Surrogate-model predictions for known or invented materials

With ML-r²SCAN, we obtain for Sc<sub>5</sub>Cu<sub>4</sub>Ag (P4/mmm) a mean interband ε2 from 800 to 2500 nm of 18.1.
With ML-r²SCAN, we obtain for Ba2Sr4FeW2 (R-3m) a Poisson ratio of 0.283.
With ML-r²SCAN, we obtain for La<sub>6</sub>GaAl<sub>2</sub> (Immm) a permittivity at 633 nm (ε2) of 22.3.
With ML-r2SCAN+rVV10, we obtain for GeIrO<sub>4</sub> (P-6m2) a lead of parallel spins over the best other order of -2 meV per magnetic atom.
Calculations on a Ga(010)/TaC(001) (rock salt type) stack with ML-r2SCAN+rVV10 yield a spacing of 2.33 Å.
Calculations on NaFeO(SeO<sub>3</sub>) (P2<sub>1</sub>/c) with ML-r2SCAN+U shifted to the HSE06 gap yield a Abbe number of 16.8.
Calculations on Th3Pd2Ge4 (C2/m) with ML-r²SCAN yield a highest plasma frequency of 2.82 eV.
With ML-r2SCAN+rVV10, we obtain for Sc<sub>5</sub>GaTe<sub>4</sub> (R-3m) an absorption of a small sphere in water (400 to 700 nm) of 17.1 μm²/μm³.
With ML-r²SCAN, we obtain for La<sub>4</sub>Mn<sub>2</sub>Ni<sub>9</sub>Pd<sub>9</sub> (Cm) a volume of 16.4 Å³/atom.
Calculations on MgV<sub>2</sub>(AsO<sub>4</sub>)<sub>2</sub> (C2/c) with ML-r2SCAN+U yield a distance to the next conduction band of its spin of 0.01 eV.
With ML-r²SCAN, we obtain for CeAl<sub>2</sub>V<sub>2</sub>In<sub>14</sub> (P4/mmm) an interband ε2 (1.25 eV) of 52.5.
With ML-r²SCAN, we obtain for Pd<sub>2</sub>Cu<sub>3</sub>Ni<sub>3</sub> (Immm) a mean interband ε2 from 800 to 2500 nm of 46.2.
Calculations on Y2MnGe3 (Pmm2) with ML-r²SCAN yield a volume of 20.8 Å³/atom.
With ML-r2SCAN and r2SCAN+rVV10, we obtain for Sr4HfP4 (P-43n) an electronic polarisability of 42.5 Å³ per formula unit.
With ML-r²SCAN, we obtain for ScPt<sub>2</sub>Ge (Cmcm) an elastic constant (C13) of 133 GPa.
With ML-r2SCAN + spin-orbit coupling, we obtain for C<sub>13</sub>H<sub>15</sub>FMoO<sub>3</sub> (P-1) a conduction spin splitting coefficient α of 0.0000 eV Å.